# Machine-learning estimates for real and hypothetical materials (not first-principles results)

compound & method & remark & effective work function [eV] \\
\hline
crystalline Pt3Sr on amorphous Al2O3 with 2 O/nm² between them & ML-r2SCAN meta-GGA & a learned potential made the glass; this method failed a lab check & 4.50 \\
crystalline WZr/a-HfO2 gate stack & ML-r2SCAN meta-GGA & a learned potential made the glass; this method failed a lab check & 3.61 \\
iridium trisilicide/a-Al2O3 gate stack, with 4.5 interfacial O atoms per nm² & ML-r2SCAN meta-GGA & a learned potential made the glass; this method failed a lab check & 4.23 \\
crystalline HfTa/a-Al2O3 gate stack, with 7 interfacial O atoms per nm² & ML-r2SCAN meta-GGA & a learned potential made the glass; this method failed a lab check & 3.51 \\
crystalline LaNb/a-ZrO2 gate stack, with 4.5 interfacial O atoms per nm² & ML-r2SCAN meta-GGA & a learned potential made the glass; this method failed a lab check & 3.43 \\
crystalline NbAlC2/a-Al2O3 gate stack, with 2 interfacial O atoms per nm² & ML-r2SCAN meta-GGA & a learned potential made the glass; this method failed a lab check & 3.67 \\
crystalline MoNi/a-ZrO2 gate stack & ML-r2SCAN meta-GGA & a learned potential made the glass; this method failed a lab check & 4.11 \\
Ti3Ta/a-HfSiO4 gate stack & ML-r2SCAN meta-GGA & a learned potential made the glass; this method failed a lab check & 4.00 \\
Hf on amorphous SiO2 & ML-r2SCAN meta-GGA & a learned potential made the glass; this method failed a lab check & 3.71 \\
TiTl on amorphous SiO2 & ML-r2SCAN meta-GGA & a learned potential made the glass; this method failed a lab check & 3.96 \\
Ir3W/a-ZrO2 gate stack & ML-r2SCAN meta-GGA & a learned potential made the glass; this method failed a lab check & 4.62 \\
In3Al/a-HfO2 gate stack & ML-r2SCAN meta-GGA & a learned potential made the glass; this method failed a lab check & 3.74 \\
Ba3Ca on amorphous Al2O3 & ML-r2SCAN meta-GGA & a learned potential made the glass; this method failed a lab check & 3.27 \\
crystalline Ti3Ru/a-HfO2 gate stack & ML-r2SCAN meta-GGA & a learned potential made the glass; this method failed a lab check & 3.71 \\
Ru3Hf/a-ZrO2 gate stack & ML-r2SCAN meta-GGA & a learned potential made the glass; this method failed a lab check & 4.20 \\
HfBe on amorphous ZrO2 & ML-r2SCAN meta-GGA & a learned potential made the glass; this method failed a lab check & 3.73 \\